| Formula | Space group | Theory | Interband ε2 (1.5 eV) |
|---|---|---|---|
| Co3RhSe8 | P4/mcc | ML-r2SCAN+rVV10 | 14.7 |